| Crystal | Symmetry | Theory | Zone-center wavenumber ν_LO of the highest longitudinal mode [cm-1] |
|---|---|---|---|
| Bi3Sb5Te3Se9 | P2_1/m | ML-r2SCAN+rVV10 | 212 |